Machine-learning estimates for known or invented materials (not simulated directly).

Compound & Space group & Functional & Bulk resistivity at room temperature [μΩ cm] \\
\hline
cubic Cr3As7 & Im-3m, cubic & ML-DFT-r2SCAN & 134 \\